Estimates, from a fitted model

For each compound: ML-estimated refractive index; ML-estimated thermal conductivity [W m⁻¹ K⁻¹]; ML-estimated atomic volume [Å³]
KO6ScSi2: 1.67 4.60 12.70
Ba3S5Sc2Se: 2.45 1.18 26.3
Mg7Pt3O12F2: 2.02 5.9 10.54
Ge0.3Si0.7O2: 1.59 5.2 12.79
HCr(GeO3)2: 1.86 4.54 10.95
CrSnH2O2F3 (P-1): 1.81 1.42 11.67
Mg5Te4Br2O12: 1.87 1.96 16.00
K2Ni2O12Te3: 1.80 3.33 14.17
CoHS2: 2.99 6.0 14.11
Ca0.31Sr0.3648Eu0.0152Ba0.31F2: 1.43 2.15 16.30
C2K2O6Sr: 1.56 1.35 14.65
Ca1.03Mg0.115Mn0.7896Fe0.015Co0.0504C2O6 (R-3, no. 148): 1.69 4.00 11.06
FeH2NO5 (C2/c, no. 15): 1.79 2.53 9.96
ordered AlAg2Te1.5S2.5: 2.76 2.86 24.0
B5F21Nd2: 1.37 2.46 12.96
Na2Ni(CO3)2: 1.64 2.57 10.64
Sr0.06Hg0.94I: 2.56 0.361 35.9
Cl6H8N2Pd: 1.77 1.58 14.20
BrCuF: 2.12 2.55 18.45
LaS6TaTi: 3.24 1.16 21.6
Ba0.21Ca0.8AgSb: 4.02 1.25 26.0
AlErO3 (Pnma, no. 62): 1.95 6.7 10.07
Eu2GeO4: 1.97 3.02 15.55
Ag2Al2AsIn3Se7: 2.70 0.64 26.2
Na2Er2Te3Mo2O16: 2.00 1.26 14.30
PbPt2S4: 3.87 2.76 20.0
BaNd1.08Sm0.92Ti3O10: 2.28 1.23 12.77
Li2Mn2O12S3 (P213, no. 198): 1.58 2.04 11.91
Cu3O30P6Ti2Zn8: 1.80 2.45 11.68
Al2Be3Ge6O18: 1.66 7.6 12.03
HKO6P2: 1.51 1.56 13.33
Al2C12Cl6O13Sr: 1.51 2.68 19.68